Estimated by a model fitted to DFT

| formula | system | method | remark | result |
|---|---|---|---|---|
| ferroelectric orthorhombic HfO2 | tungsten substitutional on hafnium next to a niobium substitutional on hafnium | ML-predicted DFT-HSE06 | - | binding energy (positive if they attract) (Nb_Hf(+1) + W_Hf(+2) → Nb_Hf–W_Hf(+3)) 0.01 eV |
| 4H-SiC | nitrogen at an interstitial site next to a tantalum substitutional on carbon | estimated DFT-HSE06 | shallow levels aren't counted | transition level above valence band (+1/0) 1.4 eV |